Machine-learning estimates, not calculations

ML-estimated r2SCAN meta-GGA predicts that diffusion of interstitial palladium in zincblende TeZn (space group No. 216) (q = 0) has a migration barrier of 0.44 eV.